Machine-learning estimates, not calculations

Task: estimate the estimated HSE06 result for the beryllium–beryllium complex (Be_Al–Be_La) in rhombohedral perovskite LaAlO3 (remark: shallow levels aren't counted).
Answer: (+/2+) double donor level above the valence band 0.55 eV

Q: What does surrogate HSE06 give for the cadmium–sodium complex (Cd_Zr–Na_Zr) in HfZrO4 (Pc, no. 7) (ordered alloy) (remark: shallow levels aren't counted)?
A: The (3-/2-) triple acceptor level above the valence band is 1.54 eV.

Q: What does ML-estimated HSE06 give for the carbon–iron complex (C_Al–Fe_Al) in α-Al2O3 (R-3c, no. 167) (remark: shallow levels aren't counted)?
A: The (-/0) acceptor level above the valence band is 4.96 eV.

Task: estimate the estimated HSE06 result for the gallium–molybdenum complex (Ga_Si–Mo_Si) in 4H-SiC (remark: shallow levels aren't counted).
Answer: (0/+) donor level above the valence band 1.17 eV

Task: estimate the estimated HSE06 result for the zirconium–lithium complex (Zr_Hf–Li_i) in polar orthorhombic HfO2 (Pca21, no. 29) (remark: shallow levels aren't counted).
Answer: (-/0) acceptor level above the valence band 5.49 eV

Q: What does surrogate HSE06 give for Ba on Ga's site next to interstitial F in zinc-blende GaAs (F-43m) (remark: shallow levels aren't counted)?
A: The (0/+) donor level above the valence band is 0 eV.

Task: estimate the estimated HSE06 result for the carbon–iodine complex (C_O–I_O) in monoclinic Ga2O3 (remark: shallow levels aren't counted).
Answer: (3+/5+) transition level above the valence band 1.85 eV

Task: estimate the ML-HSE06 result for the niobium–rhenium complex (Nb_Al–Re_Al) in wurtzite AlN (P63mc, no. 186) (remark: shallow levels aren't counted).
Answer: (-/0) acceptor level above the valence band 4.51 eV